Estimated by a model fitted to DFT

[surrogate r2SCAN+rVV10] hexagonal Zr (10-10)/orthorhombic BaH2 (100) (remark: this method failed a lab check: work of separation): W_sep = 1.67 J/m^2
[surrogate r2SCAN+rVV10] B27-TiB (210)/hexagonal BaAg5 (10-10): W_sep = 2.1 J/m^2